compound; method; remark; n-type SBH [eV]
film of Mo(110) on BeO(101̄0); ML-r2SCAN+rVV10 with HSE06 band edges; this method failed a lab check; 4.9
film of TaN(101̄0) [P6̄m2] on Ba₂BiPO₆(112̄0) [R3̄]; ML-r2SCAN+rVV10 with HSE06 band edges; this method failed a lab check; 1.1
film of Ca(100) on Zr₃GeO₈(001); ML-r2SCAN+rVV10 with HSE06 band edges; this method failed a lab check; 1.0
P-6m2 NbN(10-10) on I-42m Cu2HgSiTe4(110); ML-r2SCAN+rVV10 with HSE06 band edges; this method failed a lab check; 0.5
Fm-3m DyH2(110) on P-3m1 Ba5Nb4O15(0001); ML-r2SCAN+rVV10 with HSE06 band edges; "this method failed a lab check; 4f levels left out"; 0.4
film of Zr(101̄1) on Bi₁₂GeO₂₀(110); ML-r2SCAN+rVV10 with HSE06 band edges; this method failed a lab check; 0.9
film of Pd₃Te₂(110) on BaO(100), fit 2; ML-r2SCAN+rVV10 with HSE06 band edges; this method failed a lab check; 1.7
film of TaNi₃(001) on ZnF₂(101); ML-r2SCAN+rVV10 with HSE06 band edges; this method failed a lab check; 1.8
film of Nb(110) on BaSnF₆(011̄2); ML-r2SCAN+rVV10 with HSE06 band edges; this method failed a lab check; 0.9
P4/mmm MnPt(001) on I-42d CdSiAs2(110); ML-r2SCAN+rVV10 with HSE06 band edges; this method failed a lab check; 0.6
film of LaRh₂(100) on Ba₂HfS₄(001); ML-r2SCAN+rVV10 with HSE06 band edges; this method failed a lab check; -0.6
film of LaPd₃(110) on rhombohedral Al₂O₃(011̄2), fit 2; ML-r2SCAN+rVV10 with HSE06 band edges; this method failed a lab check; 4.0
Pm-3m TmTl(110) on Fm-3m SrF2(111), fit 2; ML-r2SCAN+rVV10 with HSE06 band edges; "this method failed a lab check; 4f levels left out"; 1.6
film of hexagonal Co(0001) on GaSb(111)B; ML-r2SCAN+rVV10 with HSE06 band edges; this method failed a lab check; 0.6
film of Ti₅Si₃(101̄0) on BaGeF₆(101̄0); ML-r2SCAN+rVV10 with HSE06 band edges; this method failed a lab check; 1.1
film of ScNi₂(110) on NiBr₂(0001); ML-r2SCAN+rVV10 with HSE06 band edges; this method failed a lab check; 1.0
film of Sb₂Te(0001) on GaAs(100); ML-r2SCAN+rVV10 with HSE06 band edges; this method failed a lab check; 1.1
film of Ag(111) on SrZn₂As₂(0001); ML-r2SCAN+rVV10 with HSE06 band edges; this method failed a lab check; 0.6
film of MoSi₂(001) on ThSe₂(100); ML-r2SCAN+rVV10 with HSE06 band edges; this method failed a lab check; 0.0
P-6m2 TaN(10-10) on R-3m Bi2Te2S(0001); ML-r2SCAN+rVV10 with HSE06 band edges; this method failed a lab check; 0.1
film of RuO₂(100) on rhombohedral Ga₂O₃(101̄1); ML-r2SCAN+rVV10 with HSE06 band edges; this method failed a lab check; 1.8
film of RhTe(101̄0) on cubic CdSe(110); ML-r2SCAN+rVV10 with HSE06 band edges; this method failed a lab check; 0.2
film of Ni₂B(211) on t-HfO₂(001); ML-r2SCAN+rVV10 with HSE06 band edges; this method failed a lab check; 2.0
film of Ru(0001) on Sr₃GaN₃(0001); ML-r2SCAN+rVV10 with HSE06 band edges; this method failed a lab check; -0.5